Machine-learning estimates, not calculations

When PbBr2(001) on top of BaS3(101) is calculated with surrogate r2SCAN+rVV10, the W_sep is 0.5 J/m^2.
We ran surrogate r2SCAN+rVV10 on NaMgF3(010) on top of 4H SiC(11-20) and found that its W_sep is 1.46 J/m^2.
We ran surrogate r2SCAN+rVV10 on Ag(110) on top of ZrSi2(010) and found that its W_sep is 2.17 J/m^2.
When Cd2GeAs4(001) on top of Cs2SnCl6(100) is calculated with surrogate r2SCAN+rVV10, the W_sep is 0.19 J/m^2.
When P-3m1 Sc2C(0001) on P4mm BaTiO3(100) is calculated with surrogate r2SCAN+rVV10 (remark: this method failed a lab check: work of separation), the W_sep is 2.9 J/m^2.
We ran surrogate r2SCAN+rVV10 on NiSi(111) on top of PtCoO2(0001) and found that its W_sep is 5.8 J/m^2.
When Hf5Te4(110) on top of Rh2P(100) is calculated with surrogate r2SCAN+rVV10, the W_sep is 2.79 J/m^2.
We ran surrogate r2SCAN+rVV10 on Ta2Se(001) on top of Ta3N5(110) (remark: this method failed a lab check: work of separation) and found that its W_sep is 0.52 J/m^2.
When I4/mmm In(001) on Pnma Pd3B(110) is calculated with surrogate r2SCAN+rVV10, the W_sep is 2.81 J/m^2.
When the Ca(001)/MoC(10−11) interface is calculated with surrogate r2SCAN+rVV10 (remark: this method has passed no lab check, and failed one on pairs that react), the W_sep is 2.4 J/m^2.
We ran surrogate r2SCAN+rVV10 on SnS(100) on top of BaF2(111) and found that its W_sep is 0.31 J/m^2.
We ran surrogate r2SCAN+rVV10 on AgGaSe2(110) on top of SrMg2Sb2(0001) and found that its W_sep is 0.66 J/m^2.
We ran surrogate r2SCAN+rVV10 on MgGeP2(110) on top of Li2Te(111) and found that its W_sep is 0.45 J/m^2.
We ran surrogate r2SCAN+rVV10 on Mo3Ge(100) on top of K2UO4(001) (remark: this method failed a lab check: work of separation) and found that its W_sep is 1.18 J/m^2.
When Nb5B6(010) on top of MoC(10-10) is calculated with surrogate r2SCAN+rVV10, the W_sep is 5.46 J/m^2.
When TmMg(100) on top of NdCd(110) is calculated with surrogate r2SCAN+rVV10, the W_sep is 2.03 J/m^2.
We ran surrogate r2SCAN+rVV10 on Ta(100) on top of Y2C3(100) and found that its W_sep is 2.92 J/m^2.
We ran surrogate r2SCAN+rVV10 on the AgMg(110)/Sc2Si2O7(110) interface (remark: this method failed a lab check: a work of adhesion's change between two substrates) and found that its W_sep is 0.94 J/m^2.
When Pnma TiSi(001) on Fm-3m Pd(111) is calculated with surrogate r2SCAN+rVV10, the W_sep is 4.2 J/m^2.
When Pm-3m YbIn(110) on P-3m1 Ta2C(0001) is calculated with surrogate r2SCAN+rVV10, the W_sep is 3.02 J/m^2.
When CoSn(0001) on top of YAlO3(110) is calculated with surrogate r2SCAN+rVV10 (remark: this method failed a lab check: work of separation), the W_sep is 1.19 J/m^2.
When Na(110) on top of V3S(100) is calculated with surrogate r2SCAN+rVV10, the W_sep is 1.21 J/m^2.
When the Ru(0001)/WO2(111) interface is calculated with surrogate r2SCAN+rVV10 (remark: this method has passed no lab check, and failed one on pairs that react), the W_sep is 2.82 J/m^2.
When Mo2GaC(0001) on top of monoclinic MoO2(10-1) is calculated with surrogate r2SCAN+rVV10, the W_sep is 3.23 J/m^2.
We ran surrogate r2SCAN+rVV10 on Sr(0001) on top of FeCo(110) and found that its W_sep is 2.32 J/m^2.
We ran surrogate r2SCAN+rVV10 on V3Si(111) on top of PtCoO2(0001) and found that its W_sep is 6.17 J/m^2.
We ran surrogate r2SCAN+rVV10 on Cu(111) on top of CaO(100) (remark: this method failed a lab check: work of separation) and found that its W_sep is 0.79 J/m^2.
We ran surrogate r2SCAN+rVV10 on TaTe4(100) on top of trigonal Pr2O3(0001) (remark: this method failed a lab check: work of separation) and found that its W_sep is 0.59 J/m^2.
We ran surrogate r2SCAN+rVV10 on SrPd5(10-10) on top of SrSn2As2(0001) and found that its W_sep is 2.17 J/m^2.
When the Ce(111)/BeO(11−20) interface is calculated with surrogate r2SCAN+rVV10 (remark: this method failed a lab check: a work of adhesion's change between two substrates), the W_sep is 1.06 J/m^2.
We ran surrogate r2SCAN+rVV10 on Sr2NI(0001) on top of CaF2(111) and found that its W_sep is 0.15 J/m^2.
We ran surrogate r2SCAN+rVV10 on Li(110) on top of CsCl(100) (remark: this method failed a lab check: work of separation) and found that its W_sep is 0.44 J/m^2.